Ce8Ta6TiSO32 (P1) by ML-r²SCANh → magnetic moment per atom 0.001 μB/atom
GaPaF6 (C2/m) by ML-r²SCAN+rVV10 → effective hole mass for density of states calculations 3.09 m₀
Ba6Sr3Nb2V4O21 (Cm) by ML-r²SCAN+rVV10 and PBEsol+U → C12 81 GPa
La2Ni4Sn3Al (P-4m2) by ML-DFT (r2SCAN) → reflectivity at 550 nm 44.9 %
Mg3CrTe6 (R-3m) by ML-r²SCAN+rVV10 → magnetic moment per atom 0.174 μB/atom
ZrVO4 (I41md) by ML-r²SCAN+U → saturation magnetization 0.186 T
Mg2TaTl (P4/mmm) by ML-DFT (r2SCAN) → volume per atom 20.5 Å³/atom
La3GaAg6Sb2P3 (P4/nmm) by ML-r²SCAN+rVV10 → reflectivity at 633 nm 44.7 %